Approximate values from a learned model for real and hypothetical materials:

CrYMgTe4 (Imma, #74); ML-r²SCAN+rVV10; E 44.1 GPa
Ag2Eu2Ca (Cmmm, #65); ML-DFT (r2SCAN) (remark: probably metallic, and in good metals electrons carry most of the heat); κph,min 0.311 W/m·K
Mo3InTe3 (P6_3/m, #176); ML-DFT (r2SCAN); lowest of the three principal unscreened plasma energies 0.51 eV
Ba4Np3O10 (I4/mmm); ML-DFT (r2SCAN); phonon free energy Fph(600 K) -128 meV atom⁻¹
Sr2Rh3Sb4 (Fmmm); ML-DFT (r2SCAN); E 83 GPa
InNaGe2O6 pyroxene; ML-r²SCAN shifted to the HSE06 gap; predicted offset of the absorption onset above the band gap 0.303 eV
CuRbNa4O2C (P4/mmm, #123); ML-r²SCAN+rVV10 shifted to the HSE06 gap; index of refraction at 589 nm for light polarized perpendicular to the c-axis 1.87
Cu6GeSbSeS (I4mm, #107); ML-vdW-DF3-opt2; crystal density 7.14 g/cm^3
PdAg2Be6K6F24 (P4/mmm, #123); ML-DFT (r2SCAN); predicted Eg^dir 1.21 eV
InZn3CuS5 (Cm, #8), v_S^× defect; ML-DFT (r2SCAN); change in net magnetic moment per vacancy 0.002 μ_B
Ta4C3P (R-3m, #166); ML-DFT (r2SCAN); average speed of sound 4.03 km s⁻¹
YPN (P4/nmm, #129); ML-DFT (r2SCAN); elastic constant C33 284 GPa